ML estimates (not first-principles results)

With ML-r2SCAN+U, we obtain for Ac3CrO6 in R-3 a frequency of the uppermost LO branch as q → 0 of 592 cm⁻¹.

With ML-r2SCAN meta-GGA, we obtain for LiCa6Cd2AsF22 in R-3 a frequency of the uppermost LO branch as q → 0 of 609 cm⁻¹.

Calculations on K3P5O14 in P31m with ML-r2SCAN meta-GGA yield a frequency of the uppermost LO branch as q → 0 of 1349 cm⁻¹.

Calculations on inverse spinel nickel gallate in P4_122 with ML-r2SCAN+U yield a frequency of the uppermost LO branch as q → 0 of 712 cm⁻¹.

With ML-r2SCAN meta-GGA, we obtain for manganese germanium nitride in Pna2_1 a frequency of the uppermost LO branch as q → 0 of 777 cm⁻¹.

With ML-r2SCAN+rVV10, we obtain for ZnSnPtS3 in R3c a frequency of the uppermost LO branch as q → 0 of 364 cm⁻¹.

Calculations on La3LuBeS7 in P6_3 with ML-r2SCAN meta-GGA yield a frequency of the uppermost LO branch as q → 0 of 524 cm⁻¹.

With ML-r2SCAN meta-GGA, we obtain for Mn2AlGaCu4Ge2Se11 in I-42m a frequency of the uppermost LO branch as q → 0 of 338 cm⁻¹.

With ML-r2SCAN+U+rVV10, we obtain for Mg5MoO12 in C2/m a frequency of the uppermost LO branch as q → 0 of 1011 cm⁻¹.

Calculations on Ba3Bi3NbSi2O14 in P321 with ML-r2SCAN+U yield a frequency of the uppermost LO branch as q → 0 of 1011 cm⁻¹.

Calculations on TlTmS2 in R-3m with ML-r2SCAN+rVV10 yield a frequency of the uppermost LO branch as q → 0 of 300 cm⁻¹.

Calculations on AgAlTi3O8 in P-1 with ML-r2SCAN meta-GGA yield a frequency of the uppermost LO branch as q → 0 of 911 cm⁻¹.